crystal; symmetry; system; method; result
tetragonal K16Hg3Te8; I4/mmm; (101) surface plane; ML-r²SCAN+rVV10; surface formation energy 0.29 J m⁻²
Ti2IrAl3; P63/mmc; (10-10) surface; ML-r²SCAN; electron work function 3.86 eV
MnSnMoO6; P321; -; ML-r²SCAN+U; hole effective mass mp* 4.3 m0
hexagonal GaSi3N5; P63/mmc; neutral nitrogen vacancy (VN), N-rich; ML-r²SCAN; defect formation enthalpy ΔHf 2.98 eV